ML estimates for materials that may not exist:

ML-HSE06 run on trigonal BaBiSbO6 in P-31c, point defect H_i (remark: further charges may be stable) finished: (0/−1) defect level above the top of the valence band = 2.9 eV
ML-r2SCAN with HSE06 band edges run on FeAs/AlGaAs2(110) (remark: this method failed a lab check) finished: φ_Bn = 0.9 eV
ML-r2SCAN run on a-Fe–Co–Zr–B (58 at.% Fe, 19 at.% Co, 8 at.% Zr and 15 at.% B) (remark: a learned potential made the glass; the modulus is about 15% above a fully relaxed glass's) finished: elastic modulus = 153 GPa
ML-r2SCAN+rVV10 and HSE06 run on monoclinic Rb5GdHg2PdSe7 in C2 finished: optical permittivity ε_opt = 5.0
ML-r2SCAN on a learned potential's paths run on orthorhombic molybdenum ditelluride (MoTe2) in Cmce, Mo_i migration, path: the easiest finished: diffusion energy barrier = 0.8 eV
ML-r2SCAN run on La8AuZn2 in P-6m2 finished: intraband plasma frequency = 2.3 eV
ML-PBEsol run on TiTa2Mg2B4C3 in P-4m2, (100) surface finished: γ_surf = 2.2 J/m^2
ML-r2SCAN with HSE06 band edges run on Sr3ZrO5 in P-1, interstitial Zr (remark: further charges may be stable) finished: (+1/0) defect level above the top of the valence band = 4.7 eV
ML-HSE06 + SOC run on junction between In0.3125Ga0.6875P0.875Sb0.125 and Hg0.1875Zn0.4375Mg0.375Se on GaAs(001) (remark: this method failed a lab check) finished: conduction band offset (Hg0.1875Zn0.4375Mg0.375Se relative to In0.3125Ga0.6875P0.875Sb0.125) = -0.4 eV
an ML model of a dielectric-dependent hybrid + SOC run on NaSbO3/NaTaO3 on CaZr0.5Ge0.5O3(001) (remark: this method failed a lab check) finished: conduction band offset (NaTaO3 relative to NaSbO3) = 1.4 eV
ML-r2SCAN+rVV10 with HSE06 band edges run on skutterudite IrAs3(110) on orthorhombic BeSiN2(010) finished: valence band offset (IrAs3 relative to BeSiN2) = 3.3 eV
ML-r2SCAN+rVV10 with HSE06 band edges run on Cu(001) bonded to lithiophosphate-structured Li3PO4(110) finished: φ_Bn = 4.5 eV
ML-r2SCAN run on TiAl8C7 in R-3m, neutral Al vacancy, Al-rich finished: formation energy = 3.8 eV
ML-r2SCAN+U run on triclinic copper(II) tungstate (CuWO4) in P-1, neutral point defect V_O, in the oxygen-rich limit finished: formation energy = 3.1 eV
ML-r2SCAN run on amorphous Al48Si37Mg15 oxide (remark: a learned potential made the glass) finished: energy of formation = -3.0 eV/atom
ML-r2SCAN+rVV10 run on cubic Si4CS6 in F-43m finished: effective mass of a hole (m*_h) = 1.4 m₀
ML-r2SCAN+rVV10 run on monoclinic Tl2InGaTe4 (thallium indium gallium telluride) in C2/c finished: average electron effective mass = 0.3 m₀
ML-HSE06 + SOC run on junction between AlP and In0.625Al0.375As0.875P0.125 on InP(110) (remark: this method failed a lab check) finished: conduction band offset (In0.625Al0.375As0.875P0.125 relative to AlP) = 0.1 eV
ML-r2SCAN run on amorphous SiO2/HfO2 interface modified by an oxide layer of 75 at.% V and 25 at.% Ga on a cation basis (remark: a learned potential made the glass; this method failed a lab check; the HfO2 is largely crystalline) finished: threshold-voltage change (ΔV_TH) = -0.11 V
ML-HSEsol run on orthorhombic NaBiSiO5 in Cmc2_1 finished: E_f = -1.8 eV/atom
ML-r2SCAN on a learned potential's paths run on orthorhombic intermetallic TmTcAl4 in Cmcm, Al_i migration, path: the easiest finished: diffusion energy barrier = 0.4 eV
an ML model of the study of adsorption in HSE06 (starting from r2SCAN's structures) run on (0001)-oriented hexagonal intermetallic VZr3 surface in P6_3/mmc finished: E_ads of CO (HSE06) = -3.3 eV
ML-r2SCAN run on monoclinic intermetallic Ga2Pd3Ag2 in C2/m finished: intraband plasma frequency = 6.2 eV
ML-r2SCANh run on orthorhombic FeAs4 (iron arsenide) in C222_1 finished: ε_s = 28